Approximate values from a learned model for possibly hypothetical materials:

When the Cd(0001)–1L-PtS₂ interface is calculated with ML-r2SCAN+rVV10 with HSE06 band edges (remark: this method failed a lab check), the electron barrier is 0.62 eV. We ran ML-r2SCAN+rVV10 with HSE06 band edges on monolayer MoSSe (Se side down) on In(001) (remark: this method failed a lab check) and found that its electron barrier is 0.67 eV. We ran ML-r2SCAN+rVV10 with HSE06 band edges on the TiS₂–1L-WSi₂N₄ interface (remark: this method failed a lab check) and found that its electron barrier is 2.38 eV. When the TaS₂–1L-h-BN interface is calculated with ML-r2SCAN+rVV10 with HSE06 band edges (remark: this method failed a lab check), the electron barrier is 3.99 eV. We ran ML-r2SCAN+rVV10 with HSE06 band edges on the AuAl₂(111)–1L-MoSe₂ interface (remark: this method failed a lab check) and found that its electron barrier is 0.64 eV. We ran ML-r2SCAN+rVV10 with HSE06 band edges on the NbN(100)–1L-antimonene interface (remark: this method failed a lab check) and found that its electron barrier is 0.53 eV. We ran ML-r2SCAN+rVV10 with HSE06 band edges on the Ti₃C₂Cl₂–1L-InSe interface (remark: this method failed a lab check) and found that its electron barrier is 0.56 eV. When the As(0001)–1L-PtSe₂ interface is calculated with ML-r2SCAN+rVV10 with HSE06 band edges (remark: this method failed a lab check), the electron barrier is 0.42 eV. When the Sn(101)–1L-PdS₂ interface is calculated with ML-r2SCAN+rVV10 with HSE06 band edges (remark: this method failed a lab check), the electron barrier is 0.49 eV. We ran ML-r2SCAN+rVV10 with HSE06 band edges on the Cu(100)–1L-WSSe (S side down) interface (remark: this method failed a lab check) and found that its electron barrier is 0.50 eV. When the Ti(0001)–1L-PtSe₂ interface is calculated with ML-r2SCAN+rVV10 with HSE06 band edges (remark: this method failed a lab check), the electron barrier is 1.52 eV. We ran ML-r2SCAN+rVV10 with HSE06 band edges on the Y(0001)–1L-SnSe₂ interface (remark: this method failed a lab check) and found that its electron barrier is 0.27 eV. When the Tl(101̄0)–1L-MoSSe (S side down) interface is calculated with ML-r2SCAN+rVV10 with HSE06 band edges (remark: this method failed a lab check), the electron barrier is 0.18 eV. We ran ML-r2SCAN+rVV10 with HSE06 band edges on the As(0001)–1L-BiOI interface (remark: this method failed a lab check) and found that its electron barrier is -0.18 eV. We ran ML-r2SCAN+rVV10 with HSE06 band edges on monolayer ZrNCl on Cr(110) (remark: this method failed a lab check) and found that its electron barrier is -0.08 eV. When the TiTe₂–1L-MoSSe (Se side down) interface is calculated with ML-r2SCAN+rVV10 with HSE06 band edges (remark: this method failed a lab check), the electron barrier is 1.32 eV. When the Pd(100)–1L-SnS interface is calculated with ML-r2SCAN+rVV10 with HSE06 band edges (remark: this method failed a lab check), the electron barrier is 0.84 eV. When the RuO₂(110)–1L-GeS interface is calculated with ML-r2SCAN+rVV10 with HSE06 band edges (remark: this method failed a lab check), the electron barrier is 1.50 eV. When the Tl(0001)–1L-MoSSe (Se side down) interface is calculated with ML-r2SCAN+rVV10 with HSE06 band edges (remark: this method failed a lab check), the electron barrier is 0.45 eV. We ran ML-r2SCAN+rVV10 with HSE06 band edges on the Ir(110)–1L-MoSSe (S side down) interface (remark: this method failed a lab check) and found that its electron barrier is 0.74 eV. We ran ML-r2SCAN+rVV10 with HSE06 band edges on the Pd(110)–1L-BiOI interface (remark: this method failed a lab check) and found that its electron barrier is -0.23 eV. We ran ML-r2SCAN+rVV10 with HSE06 band edges on the W(110)–1L-arsenene interface (remark: this method failed a lab check) and found that its electron barrier is 0.88 eV. We ran ML-r2SCAN+rVV10 with HSE06 band edges on the WSi₂(110)–1L-PtS₂ interface (remark: this method failed a lab check) and found that its electron barrier is 1.09 eV. When the CoSi₂(111)–1L-α-In₂Se₃ (tetrahedral In down) interface is calculated with ML-r2SCAN+rVV10 with HSE06 band edges (remark: this method failed a lab check), the electron barrier is 0.77 eV.